compound & symmetry & case & method & remark & result \\
\hline
Os2Ni37O40 (-111) surface & P1, #1 & from the bulk band edges & ML-HSE06 & - & valence band maximum below the vacuum level 4.61 eV \\
ZnCdHgSrTe4 & I-4, #82 & - & ML-HSE06+D3 & - & ΔH_f -0.70 eV atom⁻¹ \\
Ca2SrGeBr2 & C2/m, #12 & - & ML-G0W0 with spin-orbit coupling & - & estimated VBM–CBM gap 1.26 eV \\
PtTe8 & Fmmm & - & ML-r²SCAN+rVV10 & - & ΔH_f -0.02 eV atom⁻¹ \\
NbIrTe4 & Pmn21 & (010) surface & an ML model of the study of adsorption in HSE06+D4 (starting from r²SCAN's structures) & - & hydrogen adsorption energy E_ads at the HSE06-D4 level 0.44 eV \\
MnGaAlTe4 & P-1 & - & ML-r²SCAN+rVV10 & - & effective mass (holes) 0.89 m_e \\
In6La6GeTe8 & P4/mmm, #123 & - & ML-r2SCAN & - & shear modulus 21.9 GPa \\
Ge–As–Sb–Te–Se glass (23 at.% Ge, 28 at.% As, 11 at.% Sb, 28 at.% Te and 10 at.% Se) & - & - & ML-HSE06 & a learned potential made the glass & estimated band gap E_g excluding band-tail states 1.41 eV \\
NbRhF6 (01-12) surface & R-3, #148 & - & ML-r²SCAN+rVV10 & - & valence band maximum below the vacuum level 6.10 eV \\
AmF3 & Pmmn, #59 & - & ML-r2SCAN & - & electronic part of the relative permittivity at the r²SCAN level 3.19 \\
Th12MnAg3Os2 & F-43m & - & ML-r2SCAN & - & compression modulus 76 GPa \\
Te2Se & P63mc, #186 & interstitial Mg atom, in the growth regime where the defect forms most readily & ML-r²SCAN+rVV10 with HSE06 band edges & further charges may be stable & defect formation enthalpy with the Fermi energy at midgap 0.67 eV \\
boron silicon oxide glass (Si/(B+Si) = 0.27) & - & - & ML-r2SCAN & a learned potential made the glass & static relative permittivity 3.64 \\
AuNi3Zn2 (001) surface & P2/m, #10 & - & an ML model of the study of adsorption in HSE06 (starting from r²SCAN's structures) & - & CO adsorption energy (HSE06) -0.92 eV \\
PdNi3Th2 & Amm2, #38 & - & ML-r2SCAN & - & shear modulus 29.4 GPa \\
MnO & P4/nmm, #129 & La atom occupying a Mn lattice site & ML-r²SCAN+rVV10 with HSE06 band edges & further charges may be stable & (+/0) level relative to the valence band maximum 2.28 eV \\